Surrogate-model predictions

Formula & Space group & Case & Method & Remark & Result \\
\hline
zinc-blende GaAs & F-43m & Li on Ga's site next to O on As's site & ML-HSE06 hybrid DFT & shallow levels aren't counted & (0/−1) level relative to the valence band maximum 0.06 eV \\
rock-salt MgO & - & indium replacing magnesium adjacent to carbon replacing magnesium & surrogate HSE06 hybrid DFT & - & binding energy Eb ((C_{Mg}–In_{Mg})^-4 formed from C_{Mg}^-3 + In_{Mg}^0 + e⁻, energy released on pairing) 2.5 eV \\
monoclinic HfO2 & - & indium replacing hafnium adjacent to cadmium replacing hafnium & ML-predicted HSE06 hybrid DFT & - & binding energy Eb (neutral defects, energy released on pairing) 0.77 eV \\
wurtzite BeO & - & migration of the indium interstitial, charge state +1 & ML-r2SCAN meta-GGA & - & migration barrier 1.01 eV \\
CuAu-I ordered As2GaIn & - & interstitial manganese atom adjacent to carbon replacing arsenic, long-range-ordered alloy & ML-estimated HSE06 hybrid DFT & - & binding energy Eb (Fermi energy at the conduction band edge, energy released on pairing) 0.6 eV \\
monoclinic HfZrO4 (hafnium zirconium oxide) & No. 7 & magnesium replacing zirconium adjacent to beryllium replacing zirconium, long-range-ordered alloy & surrogate HSE06 hybrid DFT & - & binding energy Eb ((Be_{Zr}–Mg_{Zr})^+1 formed from Be_{Zr}^+1 + Mg_{Zr}^0, energy released on pairing) 1.69 eV \\
zinc-blende InP & No. 216 & sodium replacing indium adjacent to copper replacing indium & ML-estimated HSE06 hybrid DFT & - & binding energy Eb ((Cu_{In}–Na_{In})^-4 formed from Cu_{In}^-2 + Na_{In}^-2, energy released on pairing) -1.09 eV \\
cubic SeZn & - & selenium-site vacancy adjacent to calcium replacing zinc & surrogate HSE06 hybrid DFT & shallow levels aren't counted & (+2/0) level relative to the valence band maximum 1.32 eV \\
monoclinic InGaZnO4 (indium gallium zinc oxide) & No. 10 & tin replacing zinc adjacent to tin replacing indium, long-range-ordered alloy & ML-estimated HSE06 hybrid DFT & - & binding energy Eb ((Sn_{In}–Sn_{Zn})^+3 formed from Sn_{In}^+1 + Sn_{Zn}^+2, energy released on pairing) -0.59 eV \\
hexagonal La2O3 & P-3m1 & B on La's site next to interstitial Cr & ML-predicted HSE06 hybrid DFT & - & binding energy Eb ((B_{La}–Cr_{i})^0 formed from B_{La}^0 + Cr_{i}^0, energy released on pairing) 1.42 eV \\
HfSiO4 & I41/amd & C on Hf's site next to S on O's site & ML-predicted HSE06 hybrid DFT & shallow levels aren't counted & (+2/0) level relative to the valence band maximum 2.04 eV \\
wurtzite GaN & P63mc & Be on Ga's site next to Ta on Ga's site & ML-predicted HSE06 hybrid DFT & - & binding energy Eb ((Be_{Ga}–Ta_{Ga})^+1 formed from Be_{Ga}^-1 + Ta_{Ga}^+2, energy released on pairing) 1.09 eV \\
diamond-cubic Ge & No. 227 & interstitial fluorine atom adjacent to boron on a lattice site & surrogate HSE06 hybrid DFT & - & binding energy Eb ((B_{Ge}–F_{i})^-2 formed from B_{Ge}^-1 + F_{i}^-1, energy released on pairing) -0.2 eV \\
ZrSiO4 & I41/amd & Ba on Zr's site next to La on Zr's site & surrogate HSE06 hybrid DFT & - & binding energy Eb ((Ba_{Zr}–La_{Zr})^-1 formed from Ba_{Zr}^0 + La_{Zr}^-1, energy released on pairing) 0.18 eV \\
4H-SiC & P63mc & K on Si's site next to interstitial N & surrogate HSE06 hybrid DFT & - & binding energy Eb ((K_{Si}–N_{i})^0 formed from K_{Si}^0 + N_{i}^0, energy released on pairing) 2.15 eV \\
low quartz (O2Si) & - & selenium replacing oxygen adjacent to aluminum replacing silicon & surrogate HSE06 hybrid DFT & shallow levels aren't counted & (+2/+1) level relative to the valence band maximum 0.96 eV \\
β-Ga2O3 & - & selenium replacing oxygen adjacent to sulfur replacing oxygen & estimated HSE06 hybrid DFT & - & binding energy Eb ((S_{O}–Se_{O})^+2 formed from S_{O}^+2 + Se_{O}^0, energy released on pairing) 0.79 eV \\
fcc Pt & - & gallium–vacancy pair moving on the platinum sublattice & ML-predicted r2SCAN meta-GGA & - & migration barrier 1.04 eV \\
rutile SnO2 & P42/mnm & Zn on Sn's site next to Zr on Sn's site & ML-estimated HSE06 hybrid DFT & - & binding energy Eb ((Zn_{Sn}–Zr_{Sn})^+1 formed from Zn_{Sn}^+1 + Zr_{Sn}^0, energy released on pairing) 0.45 eV \\
rhombohedral LiO3Ta & - & migration of the zirconium interstitial, charge state +4 & surrogate HSE06 hybrid DFT & - & migration barrier 3.51 eV \\
cubic diamond (C) & - & interstitial vanadium atom adjacent to manganese on a lattice site & estimated HSE06 hybrid DFT & - & binding energy Eb ((Mn_{C}–vanadium_{i})^+1 formed from Mn_{C}^0 + vanadium_{i}^+1, energy released on pairing) 2.72 eV \\
zinc-blende AlAs & No. 216 & interstitial hydrogen atom adjacent to hafnium replacing aluminum & ML-HSE06 hybrid DFT & - & binding energy Eb ((Hf_{Al}–H_{i})^0 formed from Hf_{Al}^+1 + H_{i}^-1, energy released on pairing) 0.89 eV \\
tetragonal O3SrTi & - & scandium replacing titanium adjacent to magnesium replacing strontium & ML-predicted HSE06 hybrid DFT & shallow levels aren't counted & (0/−1) level relative to the valence band maximum 0.48 eV \\
monoclinic ZrO2 & P21/c & Sn on Zr's site next to interstitial Co & estimated HSE06 hybrid DFT & - & binding energy Eb ((Sn_{Zr}–Co_{i})^-1 formed from Sn_{Zr}^-1 + Co_{i}^0, energy released on pairing) 0.74 eV \\